Neural-network predictions for known or invented materials (not simulated directly):

crystal & space group & method & transverse elastic wave velocity vt [km/s] \\
\hline
Ni2CoMoO6 & R3 & ML-r²SCAN+U & 3.35 \\